## melt-quenched amorphous SnAsSe (atomic ratio Sn:As:Se = 45:19:36)
ML-r²SCAN+rVV10 results
remark: a learned potential made the glass
⟨CN⟩: 3.1

## melt-quenched amorphous LaInSb (atomic ratio La:In:Sb = 35:24:41)
ML-r²SCAN+rVV10 results
remark: a learned potential made the glass
⟨CN⟩: 7.0

## melt-quenched amorphous PbGeSbSe (atomic ratio Pb:Ge:Sb:Se = 14:56:6:24)
ML-r²SCAN+rVV10 results
remark: a learned potential made the glass
⟨CN⟩: 3.6

## amorphous Ge9S91
ML-r²SCAN+rVV10 results
remark: a learned potential made the glass
⟨CN⟩: 2.2

## melt-quenched amorphous ZrH (atomic ratio Zr:H = 94:6, ρ = 2.312 g/cm³)
ML-r²SCAN+rVV10 results
remark: a learned potential made the glass; the potential biases the coordination
⟨CN⟩: 9.2

## melt-quenched amorphous BN:H (70 at.% B, 19 at.% N and 11 at.% H, ρ = 2.246 g/cm³)
ML-r²SCAN+rVV10 results
remark: a learned potential made the glass; the potential biases the coordination
⟨CN⟩: 4.8

## amorphous Ni68W32
ML-DFT (r2SCAN) results
remark: a learned potential made the glass
⟨CN⟩: 12.3

## melt-quenched amorphous SbSe (atomic ratio Sb:Se = 35:65)
ML-r²SCAN+rVV10 results
remark: a learned potential made the glass
⟨CN⟩: 2.5

## a-FeCoB (atomic ratio Fe:Co:B = 42:38:20)
ML-DFT (r2SCAN) results
remark: a learned potential made the glass
⟨CN⟩: 12.3

## amorphous Ti67Sb33
ML-DFT (r2SCAN) results
remark: a learned potential made the glass
⟨CN⟩: 10.5

## amorphous Sr26Se56Te18
ML-r²SCAN+rVV10 results
remark: a learned potential made the glass
⟨CN⟩: 3.7

## melt-quenched amorphous GeSe (atomic ratio Ge:Se = 27:73)
ML-r²SCAN+rVV10 results
remark: a learned potential made the glass
⟨CN⟩: 2.5